ML estimates (not first-principles results).

amorphous As39S38Sb23
functional: ML-r²SCAN+rVV10
remark: a learned potential made the glass
density ρ: 4.24 g/cm³

amorphous Y82Si18 oxide
functional: ML-r²SCAN+rVV10
remark: a learned potential made the glass
density ρ: 4.78 g/cm³

amorphous Mg26Si19Ta20W35
functional: ML-r2SCAN
remark: a learned potential made the glass
density ρ: 10.68 g/cm³

amorphous Y0.66Zn0.24Ga0.1O1.38
functional: ML-r²SCAN+rVV10
remark: a learned potential made the glass
density ρ: 5.23 g/cm³

amorphous Si0.52Li0.37Al0.11O1.39
functional: ML-r²SCAN+rVV10
remark: a learned potential made the glass
density ρ: 2.38 g/cm³

amorphous N42Ba30B28 oxynitride with 20% N
functional: ML-r²SCAN+rVV10
remark: a learned potential made the glass
density ρ: 4.13 g/cm³

amorphous Si83Sr8Ni9 oxide
functional: ML-r²SCAN+rVV10
remark: a learned potential made the glass
density ρ: 2.58 g/cm³

amorphous Si0.56Ti0.33Bi0.11O1.945
functional: ML-r²SCAN+rVV10
remark: a learned potential made the glass
density ρ: 3.34 g/cm³

amorphous B13Co41Fe46
functional: ML-r2SCAN
remark: a learned potential made the glass
density ρ: 7.94 g/cm³

amorphous Si69Bi31 oxide
functional: ML-r²SCAN+rVV10
remark: a learned potential made the glass
density ρ: 4.41 g/cm³

amorphous Pd80Ni20 oxide
functional: ML-r²SCAN+rVV10
remark: a learned potential made the glass
density ρ: 6.19 g/cm³

amorphous La50B31Lu19 oxynitride with 19% N
functional: ML-r²SCAN+rVV10
remark: a learned potential made the glass
density ρ: 6.10 g/cm³

amorphous Si90La10 oxide
functional: ML-r²SCAN+rVV10
remark: a learned potential made the glass
density ρ: 2.67 g/cm³

amorphous Hf0.41Zn0.3Zr0.17Al0.12OxNy (N/(N+O) = 0.06)
functional: ML-r²SCAN+rVV10
remark: a learned potential made the glass
density ρ: 7.25 g/cm³

amorphous Si62Pt27B11 oxynitride with 9% N
functional: ML-r²SCAN+rVV10
remark: a learned potential made the glass
density ρ: 3.80 g/cm³

amorphous P22Se53Si19Te6
functional: ML-r²SCAN+rVV10
remark: a learned potential made the glass
density ρ: 3.48 g/cm³

amorphous Hf0.44Y0.27La0.19Al0.1O1.72
functional: ML-r²SCAN+rVV10
remark: a learned potential made the glass
density ρ: 7.15 g/cm³

amorphous Ge12Pb25Se63
functional: ML-r²SCAN+rVV10
remark: a learned potential made the glass
density ρ: 5.70 g/cm³

amorphous P39La34Hf27 oxynitride with 27% N
functional: ML-r²SCAN+rVV10
remark: a learned potential made the glass
density ρ: 5.90 g/cm³

amorphous Zr0.45Al0.32La0.23O1.725
functional: ML-r²SCAN+rVV10
remark: a learned potential made the glass
density ρ: 5.10 g/cm³

amorphous Ga72Ge13S15
functional: ML-r²SCAN+rVV10
remark: a learned potential made the glass
density ρ: 5.06 g/cm³

amorphous Co48Mg18Si7Ti27
functional: ML-r2SCAN
remark: a learned potential made the glass
density ρ: 5.69 g/cm³

amorphous Al0.8Zr0.2OxNy (N/(N+O) = 0.5)
functional: ML-r²SCAN+rVV10
remark: a learned potential made the glass
density ρ: 3.72 g/cm³

amorphous Ge62Sb38
functional: ML-r²SCAN+rVV10
remark: a learned potential made the glass
density ρ: 5.70 g/cm³